Learned estimates of DFT results for materials that may not exist (not simulated directly)

Task: estimate the ML-r²SCAN+rVV10 and r²SCAN result for Ca3PBr3 (Pm-3m).
Answer: hole polaron binding 64 meV

Q: What does ML-r2SCAN give for AgZn₄Sc₂NaO₈ (P-1)?
A: The hole polaron binding is 247 meV.

Task: estimate the ML-r²SCAN+rVV10 and r²SCAN result for K2NaYI6 (P-1).
Answer: hole polaron binding 94 meV

Q: What does ML-r2SCAN give for Mo₂GaZnO₈ (C2/c)?
A: The hole polaron binding is 205 meV.

Task: estimate the ML-r²SCAN+rVV10 and r²SCAN result for tetragonal Ag<sub>4</sub>HfTe<sub>4</sub> (I-42m, no. 121).
Answer: hole polaron binding 6.5 meV

Task: estimate the ML-r2SCAN result for Ca4SbAsO (I4mm).
Answer: hole polaron binding 41 meV

Task: estimate the ML-r2SCAN result for Sr8Ag7Se7F9 (P4/nmm).
Answer: hole polaron binding 104 meV

Task: estimate the ML-r²SCAN+rVV10 and r²SCAN result for orthorhombic Cd<sub>2</sub>HgSe<sub>3</sub> (Imm2, no. 44).
Answer: hole polaron binding 17.5 meV

Q: What does ML-r2SCAN give for orthorhombic CuZn<sub>2</sub>BTe<sub>4</sub> (Pcca, no. 54)?
A: The hole polaron binding is 8.9 meV.

Q: What does ML-r²SCAN+rVV10 and r²SCAN give for triclinic AlAg<sub>3</sub>Ge<sub>3</sub>Bi<sub>2</sub>S<sub>12</sub> (P-1, no. 2)?
A: The hole polaron binding is 51 meV.

Task: estimate the ML-r2SCAN result for orthorhombic K<sub>2</sub>ZnTe<sub>2</sub> (Ibam, no. 72).
Answer: hole polaron binding 62 meV

Q: What does ML-r2SCAN give for tetragonal LaInV<sub>2</sub>O<sub>8</sub> (I-4m2, no. 119)?
A: The hole polaron binding is 315 meV.

Q: What does ML-r2SCAN give for tetragonal Cu<sub>2</sub>ZnSiS<sub>4</sub> (I-42m, no. 121)?
A: The hole polaron binding is 28 meV.

Q: What does ML-r2SCAN give for tetragonal LiCsO (I4/mmm, no. 139)?
A: The hole polaron binding is 270 meV.

Task: estimate the ML-r2SCAN result for tetragonal DyBi<sub>2</sub>O<sub>4</sub>Cl (P4/mmm, no. 123).
Answer: hole polaron binding 147 meV

Q: What does ML-r²SCAN+rVV10 and r²SCAN give for orthorhombic Ba<sub>3</sub>BO<sub>4</sub>Cl (Pnma, no. 62)?
A: The hole polaron binding is 266 meV.